{"formula": "nickel zinc oxide Ni₁₅ZnO₁₆", "sg": "P4/mmm", "case": "Ni–Zn antisite pair, charge: 0", "xc": "ML-r2SCAN", "defect formation energy E_form of a closely spaced antisite pair [eV]": 0.28}
{"formula": "LiTi2Si2B5O16", "sg": "Pmn21", "xc": "ML-r2SCAN", "estimated Eg [eV]": 3.42}
{"formula": "mullite-type Al₄Bi₂O₉", "case": "aluminum vacancy, at the allowed chemical potentials that minimize its formation energy", "xc": "ML-r2SCAN with HSE06 band edges", "remark": "further charges may be stable", "ΔHf (EF = E_VBM + Eg/2) [eV]": 3.82}
{"formula": "Mg (0001) in contact with orthorhombic perovskite-type CaTiO₃ (100)", "xc": "ML-r2SCAN+rVV10 with HSE06 band edges", "n-type Schottky barrier height [eV]": -0.02}
{"formula": "stack with a mixed oxide of uranium (75%) and beryllium (25%) between amorphous SiO₂ and amorphous HfO₂", "xc": "ML-r2SCAN", "remark": "a learned potential made the glass; this method failed a lab check; the HfO2 is largely crystalline", "Vth shift [V]": -0.142}
{"formula": "cubic LaRh₂ (111) deposited on α-ZnAl₂S₄ (100)", "xc": "ML-r2SCAN+rVV10", "remark": "this method failed a lab check", "ideal work of separation (W_sep) [J/m²]": 2.25}
{"formula": "Re₃Hf/a-Al₂O₃ interface, with 7 O/nm² at the interface", "xc": "ML-r2SCAN", "remark": "a learned potential made the glass; this method failed a lab check", "effective work function [eV]": 4.49}
{"formula": "AuGe₂O₆B", "sg": "C2/c", "xc": "ML-r2SCAN", "rigidity modulus [GPa]": 15.8}